Surrogate-model predictions

crystal & symmetry & case & method & remark & result \\
\hline
BAs & F$\bar{4}$3m & migration of the Mn interstitial, zinc-blende, 1+ charge state & surrogate r2SCAN & - & migration barrier 1.97 eV \\
ferroelectric orthorhombic HfO$_{2}$ & - & substitutional Fe on the Hf site complexed with substitutional Fe on the Hf site & surrogate HSE06 & - & binding energy (positive if they attract) (Fermi level at the host's own trapped hole's level) -0.07 eV \\
wurtzite ZnO & P63mc & Nb on Zn's site next to Sn on Zn's site & surrogate HSE06 & - & binding energy (positive if they attract) (Nb_Zn(+1) + Sn_Zn(+1) → Nb_Zn–Sn_Zn(+2)) -0.08 eV \\
β-Si$_{3}$N$_{4}$ & - & O at an interstitial site complexed with substitutional La on the Si site & ML-estimated HSE06 & - & binding energy (positive if they attract) (between neutral defects) 1.34 eV \\
ZrHfO$_{4}$ & Pc & substitutional W on the Hf site complexed with substitutional Mn on the Zr site, compositionally ordered alloy & ML-estimated HSE06 & shallow levels aren't counted & transition level above valence band (-1/-2) 3.91 eV \\
cubic diamond (C) & - & Co at an interstitial site complexed with a substitutional B dopant & estimated HSE06 & shallow levels aren't counted & transition level above valence band (0/-1) 5.14 eV \\
hexagonal GaN & - & Ga monovacancy complexed with substitutional Y on the Ga site & surrogate HSE06 & - & binding energy (positive if they attract) (Fermi level at the conduction band's bottom) 0.57 eV \\
4H-SiC & P63mc & interstitial Cu next to interstitial H & ML-estimated HSE06 & - & binding energy (positive if they attract) (between neutral defects) 2.71 eV \\
cuprite Cu$_{2}$O & - & vanadium at an interstitial site complexed with a Cu monovacancy & estimated HSE06 & shallow levels aren't counted & transition level above valence band (+1/0) 1.72 eV \\
SrTiO3 & I4/mcm & Re migration by the interstitial mechanism, tetragonal, charge +5 & ML-r2SCAN & - & migration barrier 2.98 eV \\
Y2O3 & Ia-3 & Sr migration by the vacancy mechanism, bixbyite, on Y's site, paired with a vacancy of Y, charge -4 & ML-estimated r2SCAN & - & migration barrier 2.67 eV \\
anatase (TiO$_{2}$) & - & substitutional Zr on the Ti site complexed with substitutional N on the O site & ML-estimated HSE06 & - & binding energy (positive if they attract) (N_O(-1) + Zr_Ti(0) → N_O–Zr_Ti(-1)) -0.21 eV \\
α-Al$_{2}$O$_{3}$ & R$\bar{3}$c & substitutional Nb on the Al site complexed with substitutional Li on the Al site & estimated HSE06 & shallow levels aren't counted & transition level above valence band (+1/0) 0.68 eV \\
rutile GeO$_{2}$ & P4$_{2}$/mnm & substitutional Zn on the Ge site complexed with substitutional As on the Ge site & ML-predicted HSE06 & - & binding energy (positive if they attract) (between neutral defects) 3.65 eV \\
bixbyite In2O3 & Ia-3 & Mg on In's site next to interstitial N & estimated HSE06 & - & binding energy (positive if they attract) (Mg_In(0) + N_i(+2) → Mg_In–N_i(+2)) 1.74 eV \\
CdTe & F$\bar{4}$3m & migration of the Sb interstitial, zinc-blende, 1- charge state & surrogate r2SCAN & - & migration barrier 0.64 eV \\
quartz (SiO$_{2}$) & P3$_{2}$21 & substitutional C on the O site complexed with substitutional Ba on the Si site & ML-estimated HSE06 & shallow levels aren't counted & transition level above valence band (-2/-4) 6.76 eV \\
zinc blende AlAs & F$\bar{4}$3m & H at an interstitial site complexed with an As monovacancy & ML-predicted HSE06 & shallow levels aren't counted & transition level above valence band (0/-1) 1.75 eV \\
Si & Fd$\bar{3}$m & diffusion of the Pt$_{Si}$-V$_{Si}$ complex, diamond-cubic, 2+ charge state & ML-HSE06 & - & migration barrier 1.74 eV \\
AlN & P6$_{3}$mc & diffusion of the Cl$_{N}$-V$_{N}$ complex, wurtzite, 1- charge state & ML-predicted HSE06 & - & migration barrier 4.99 eV \\
zinc blende GaP & - & Ga monovacancy complexed with substitutional F on the P site & ML-HSE06 & shallow levels aren't counted & transition level above valence band (-2/-3) 2.07 eV \\
baddeleyite (ZrO$_{2}$) & - & substitutional S on the O site complexed with substitutional Ga on the Zr site & ML-HSE06 & shallow levels aren't counted & transition level above valence band (+1/-1) 2.23 eV \\
2H-WS$_{2}$ & - & substitutional Te on the S site complexed with substitutional Re on the W site & ML-predicted HSE06 & - & binding energy (positive if they attract) (Re_W(+1) + Te_S(0) → Re_W–Te_S(+1)) -0.03 eV \\
HfSiO$_{4}$ & I4$_{1}$/amd & migration of the Ta interstitial, zircon-type, 4+ charge state & estimated r2SCAN & - & migration barrier 0.99 eV \\